{"compound": "Bi₄PoTe₄Se", "space_group": "Pm", "system": "(001)-oriented surface", "method": "ML-DFT (r2SCAN)", "surface energy per unit area [J/m^2]": 0.11}
{"compound": "Ti on ZnTe(110)", "method": "ML-DFT (r2SCAN)", "specific interfacial energy [J/m^2]": 0.14}
{"compound": "amorphous Ge15Se35Te50", "method": "ML-r²SCAN+D3", "remark": "a learned potential made the glass", "energy of formation per atom [eV/atom]": 0.01}
{"compound": "Gd₂Fe₁₇C₃", "space_group": "R3̄m", "method": "ML-DFT (r2SCAN)", "remark": "without LO-TO splitting", "maximum zone-center phonon frequency (no LO-TO splitting) [1/cm]": 685}
{"compound": "Ag₂MgSnS₄", "space_group": "I4̄2m", "method": "ML-HSE06 with spin-orbit coupling where it matters, averaged at 300 K, over all directions", "direction-averaged hole mass from HSE06 [m0]": 1.06}
{"compound": "Ag(111) grown on Nb₂Se(100)", "method": "ML-r²SCAN+rVV10", "remark": "this method failed a lab check", "ideal work of separation [J/m^2]": 1.57}
{"compound": "SrBeH₇I₂N₃", "space_group": "C2/m", "system": "nitrogen self-interstitial", "method": "ML-r²SCAN with HSE06 band edges", "remark": "further charges may be stable", "(+/0) CTL above the VBM [eV]": 1.38}
{"compound": "junction between BaSnO₃ and YLuO₃, coherently strained to (001)-oriented La₀.₅Y₀.₅ScO₃", "method": "an ML model of a dielectric-dependent hybrid + spin-orbit coupling", "remark": "this method failed a lab check", "band offset CBM(YLuO₃) − CBM(BaSnO₃) [eV]": 3.91}
{"compound": "In0.625Ga0.375As0.8125P0.1875/ZnSe0.375Te0.625 on InP(001)", "method": "ML-HSE06 + spin-orbit coupling", "remark": "this method failed a lab check", "band offset CBM(ZnSe₀.₃₇₅Te₀.₆₂₅) − CBM(In₀.₆₂₅Ga₀.₃₇₅As₀.₈₁₂₅P₀.₁₈₇₅) [eV]": 0.97}
{"compound": "C8H10Br2N6Pt", "space_group": "P-1", "method": "ML-r²SCAN+rVV10", "hole eff. mass [m0]": 7.3}
{"compound": "Ca₅Ge₂Te₂", "space_group": "Cmce", "method": "ML-hybrid DFT (HSE06)", "predicted electronic band gap [eV]": 1.39}
{"compound": "CuSiAsTe", "space_group": "Pmn2₁", "method": "ML-DFT-PBEsol", "G [GPa]": 33.1}